ML estimates for real and hypothetical materials (not first-principles results)

With ML-r2SCAN+rVV10, we obtain for C$_{11}$H$_{12}$F$_{2}$Ag$_{4}$ in Pc a CBM effective mass of 1.25 mₑ.
With ML-r2SCAN+rVV10, we obtain for H$_{27}$C$_{27}$SO$_{6}$F$_{3}$ in P1 a CBM effective mass of 13.6 mₑ.
Calculations on O8 S2 Tc1 in C2/c with ML-r2SCAN+rVV10 yield a CBM effective mass of 24.2 mₑ.
Calculations on Ag1 S3 Sn1 Y1 in C2/m with ML-r2SCAN meta-GGA yield a CBM effective mass of 0.40 mₑ.
Calculations on Ca3NiH24Br8N8 in C2/m with ML-r2SCAN+rVV10 yield a CBM effective mass of 11.8 mₑ.
With ML-r2SCAN meta-GGA, we obtain for Cl1 O1 Sb1 in I4$_{1}$md a CBM effective mass of 0.48 mₑ.
Calculations on Ag1 F3 Sr1 in Cmmm with ML-r2SCAN meta-GGA yield a CBM effective mass of 0.61 mₑ.
With ML-r2SCAN+rVV10, we obtain for Cs1 S4 Y1 in P4/nbm a CBM effective mass of 0.61 mₑ.
Calculations on Rb3NbSn3F13 in Cm with ML-r2SCAN meta-GGA yield a CBM effective mass of 8.8 mₑ.
Calculations on Ni1 O2 Rb3 in P4$_{1}$2$_{1}$2 with ML-r2SCAN meta-GGA yield a CBM effective mass of 8.2 mₑ.
Calculations on Ba4 Li2 O10 in P2$_{1}$/c with ML-r2SCAN meta-GGA yield a CBM effective mass of 1.67 mₑ.
With ML-r2SCAN+U+rVV10, we obtain for Cl6 Pd1 Ru1 in C2/c a CBM effective mass of 8.5 mₑ.
Calculations on C$_{18}$H$_{17}$NO$_{4}$ in P2$_{1}$ with ML-r2SCAN+rVV10 yield a CBM effective mass of 8.8 mₑ.
With ML-r2SCAN meta-GGA, we obtain for Fr2 K2 N2 O5 in Immm a CBM effective mass of 5.0 mₑ.
Calculations on Hf1 O3 Pt1 in P4mm with ML-r2SCAN meta-GGA yield a CBM effective mass of 0.53 mₑ.
With ML-r2SCAN+U, we obtain for Ba1 Ca2 Cd1 Cu2 F12 in P$\bar{3}$1m a CBM effective mass of 43 mₑ.
With ML-r2SCAN meta-GGA, we obtain for C4 K3 N4 O2 Tc1 in P$\bar{1}$ a CBM effective mass of 20.6 mₑ.
Calculations on La4 Li1 O12 Ta1 Te1 Zr1 in P$\bar{1}$ with ML-r2SCAN meta-GGA yield a CBM effective mass of 2.60 mₑ.
Calculations on RbHgTlSe in F-43m with ML-r2SCAN+rVV10 yield a CBM effective mass of 0.47 mₑ.
Calculations on Ba4GeBr4 in C2/m with ML-r2SCAN+rVV10 yield a CBM effective mass of 0.52 mₑ.
Calculations on C26H32Cl2MgV4O2 in P-1 with ML-r2SCAN+rVV10 yield a CBM effective mass of 24.8 mₑ.
Calculations on K2 S1 Se2 Ti1 in P$\bar{1}$ with ML-r2SCAN+rVV10 yield a CBM effective mass of 3.4 mₑ.
With ML-r2SCAN meta-GGA, we obtain for Te7As8S5 in P-6 a CBM effective mass of 0.57 mₑ.
Calculations on ordered Cs$_{1.5}$K$_{0.5}$SeO$_{3}$ in P$\bar{3}$m1 with ML-r2SCAN+rVV10 yield a CBM effective mass of 2.05 mₑ.
With ML-r2SCAN+rVV10, we obtain for Ag6 B2 S1 Se8 Ti2 in P2/m a CBM effective mass of 2.14 mₑ.
With ML-r2SCAN+rVV10, we obtain for NaTl2Br3 in Immm a CBM effective mass of 0.44 mₑ.
With ML-r2SCAN+rVV10, we obtain for C$_{12}$H$_{10}$Br$_{2}$O$_{3}$ in P$\bar{1}$ a CBM effective mass of 6.8 mₑ.
With ML-r2SCAN+rVV10, we obtain for Br2 H32 O5 Te22 in P1 a CBM effective mass of 1.17 mₑ.
Calculations on C$_{11}$H$_{20}$N$_{2}$O in P2$_{1}$ with ML-r2SCAN+rVV10 yield a CBM effective mass of 4.7 mₑ.
With ML-r2SCAN+U+rVV10, we obtain for Ni3 O20 Se2 V4 in Fdd2 a CBM effective mass of 7.8 mₑ.
With ML-r2SCAN+U, we obtain for Hf1 O6 S2 in P2/c a CBM effective mass of 1.86 mₑ.
With ML-r2SCAN+rVV10, we obtain for As1 Ga1 Sr2 Te5 in Cmc2$_{1}$ a CBM effective mass of 0.245 mₑ.